Estimated by a model fitted to DFT

Task: estimate the ML-estimated HSE06 hybrid DFT result for the I-Ga pair (I_{O}–Ga_{Zr}) in zircon-type ZrSiO₄.
Answer: association energy (positive if bound) for EF at the VBM 1.93 eV

Task: estimate the ML-HSE06 hybrid DFT result for the Sc-Na pair (Sc_{Hf}–Na_{Hf}) in ferroelectric orthorhombic hafnium oxide.
Answer: association energy (positive if bound) for neutral pair from neutral constituents 0.85 eV

Q: What does ML-estimated HSE06 hybrid DFT give for N on Al's site next to interstitial Cl in wurtzite AlN (space group P63mc)?
A: The association energy (positive if bound) for EF at the CBM is 1.24 eV.

Q: What does estimated HSE06 hybrid DFT give for the F-Ga pair (Fᵢ–Ga_{Hf}) in ordered Hf₀.₅Zr₀.₅O₂ (space group Pc, #7) (ordered alloy structure)?
A: The association energy (positive if bound) for neutral pair from neutral constituents is 1.23 eV.

Q: What does ML-predicted HSE06 hybrid DFT give for the Li-H pair (Liᵢ–Hᵢ) in carbon (space group Fd3̄m, #227)?
A: The association energy (positive if bound) for EF at midgap is 1.81 eV.

Q: What does estimated HSE06 hybrid DFT give for Scᵢ migration in tin dioxide (space group P4₂/mnm, #136) (rutile, q = +1)?
A: The migration barrier is 0.89 eV.

Q: What does ML-predicted HSE06 hybrid DFT give for the Cr-Mg pair (Crᵢ–Mg_{Si}) in 4H-silicon carbide (remark: shallow levels aren't counted)?
A: The (+/0) thermodynamic transition level above the valence band edge is 0.55 eV.

Task: estimate the surrogate HSE06 hybrid DFT result for Ni migration by the interstitial mechanism in ZnS (space group F-43m) (zinc-blende, charge +2).
Answer: migration barrier 0.83 eV

Q: What does ML-r2SCAN meta-GGA give for Cuᵢ migration in tungsten diselenide (space group P6₃/mmc, #194) (bulk 2H, q = 0)?
A: The migration barrier is 0.76 eV.

Q: What does surrogate HSE06 hybrid DFT give for the Na-N pair (Naᵢ–N_{F}) in fluorite calcium fluoride (remark: shallow levels aren't counted)?
A: The (2+/+) thermodynamic transition level above the valence band edge is 2.51 eV.

Q: What does ML-estimated HSE06 hybrid DFT give for the C-As pair (C_{O}–As_{Zr}) in monoclinic zirconia (remark: shallow levels aren't counted)?
A: The (5+/3+) thermodynamic transition level below the conduction band edge is 2.94 eV.

Q: What does ML-HSE06 hybrid DFT give for Ba migration by the interstitial mechanism in Y3Al5O12 (space group Ia-3d) (garnet, charge +2)?
A: The migration barrier is 1.48 eV.

Task: estimate the ML-predicted HSE06 hybrid DFT result for the vacancy-Te pair (Va_{N}–Te_{N}) in gallium nitride.
Answer: association energy (positive if bound) for Te_{N} (q = +1) + Va_{N} (q = 0) -> (Te_{N}–Va_{N}) (q = +1) 1.05 eV

Q: What does estimated HSE06 hybrid DFT give for the Li-C pair (Li_{Zn}–C_{O}) in zinc oxide?
A: The association energy (positive if bound) for C_{O} (q = +4) + Li_{Zn} (q = 0) -> (C_{O}–Li_{Zn}) (q = +4) is 3.57 eV.

Task: estimate the ML-HSE06 hybrid DFT result for the Cr-Mg pair (Crᵢ–Mg_{Ga}) in gallium arsenide.
Answer: association energy (positive if bound) for neutral pair from neutral constituents 1.55 eV

Task: estimate the surrogate HSE06 hybrid DFT result for the Sn-Ba pair (Sn_{Hf}–Ba_{Si}) in hafnon (hafnium silicate) (remark: shallow levels aren't counted).
Answer: (2-/3-) thermodynamic transition level above the valence band edge 6.35 eV

Task: estimate the ML-predicted r2SCAN meta-GGA result for Re migration by the interstitial mechanism in BN (space group F-43m) (zinc-blende, charge +2).
Answer: migration barrier 2.1 eV

Task: estimate the surrogate HSE06 hybrid DFT result for the Zn-Pt pair (Zn_{Si}–Pt_{Ge}) in zinc-blende Si₀.₅Ge₀.₅ (space group F4̄3m, #216) (ordered alloy structure) (remark: shallow levels aren't counted).
Answer: (0/-) thermodynamic transition level above the valence band edge 0.31 eV

Task: estimate the ML-estimated HSE06 hybrid DFT result for the Li-Y pair (Liᵢ–Y_{Al}) in alpha-alumina (space group R3̄c, #167).
Answer: association energy (positive if bound) for Y_{Al} (q = 0) + Liᵢ (q = +1) -> (Y_{Al}–Liᵢ) (q = +1) 0.13 eV

Task: estimate the ML-estimated HSE06 hybrid DFT result for a defect pair of substitutional Zn on the B site and a B-site vacancy in cubic BAs.
Answer: association energy (positive if bound) for neutral pair from neutral constituents 0.94 eV

Task: estimate the ML-HSE06 hybrid DFT result for the Mn-Mn pair (Mnᵢ–Mnᵢ) in silicon (remark: shallow levels aren't counted).
Answer: (2+/+) thermodynamic transition level above the valence band edge 0.69 eV

Task: estimate the ML-predicted HSE06 hybrid DFT result for the Si-Ga pair (Si_{Y}–Ga_{Y}) in cubic yttrium oxide (space group Ia3̄, #206).
Answer: association energy (positive if bound) for Ga_{Y} (q = 0) + Si_{Y} (q = -1) -> (Ga_{Y}–Si_{Y}) (q = -1) 0.72 eV

Task: estimate the ML-estimated HSE06 hybrid DFT result for interstitial Cr next to interstitial P in zinc-blende InP (space group F-43m).
Answer: association energy (positive if bound) for neutral pair from neutral constituents 1.22 eV

Q: What does ML-predicted HSE06 hybrid DFT give for C on O's site next to In on Al's site in rhombohedral LaAlO3 (space group R-3c)?
A: The association energy (positive if bound) for neutral pair from neutral constituents is 0.31 eV.

Task: estimate the ML-estimated HSE06 hybrid DFT result for the Nb-Mg pair (Nb_{Ga}–Mg_{Zn}) in IGZO (space group P2/m, #10) (ordered alloy structure).
Answer: association energy (positive if bound) for EF at the VBM 0.07 eV

Task: estimate the estimated r2SCAN meta-GGA result for Beᵢ migration in gallium phosphide (q = +2).
Answer: migration barrier 0.75 eV

Q: What does ML-HSE06 hybrid DFT give for F on Se's site next to Ni on Zn's site in zinc-blende ZnSe (space group F-43m)?
A: The association energy (positive if bound) for F_{Se} (q = +1) + Ni_{Zn} (q = -2) -> (F_{Se}–Ni_{Zn}) (q = -1) is 1.43 eV.

Q: What does ML-HSE06 hybrid DFT give for Fᵢ migration in zinc telluride (q = +1)?
A: The migration barrier is 1.16 eV.

Q: What does ML-estimated HSE06 hybrid DFT give for the In-Be pair (In_{Ge}–Be_{Ge}) in germanium?
A: The association energy (positive if bound) for neutral pair from neutral constituents is 0.03 eV.

Task: estimate the ML-predicted HSE06 hybrid DFT result for the vacancy-Na pair (Va_{Ga}–Na_{Ga}) in beta-gallium oxide (space group C2/m, #12) (remark: shallow levels aren't counted).
Answer: (+/0) thermodynamic transition level below the conduction band edge 2.84 eV

Task: estimate the surrogate HSE06 hybrid DFT result for the H-Na pair (Hᵢ–Na_{Ga}) in CuAu-I ordered In₀.₅Ga₀.₅As (ordered alloy structure).
Answer: association energy (positive if bound) for neutral pair from neutral constituents 1.48 eV

Task: estimate the ML-predicted HSE06 hybrid DFT result for the C-F pair (Cᵢ–F_{O}) in α-quartz silica (space group P3₂21, #154).
Answer: association energy (positive if bound) for F_{O} (q = +1) + Cᵢ (q = +2) -> (F_{O}–Cᵢ) (q = +3) -1.68 eV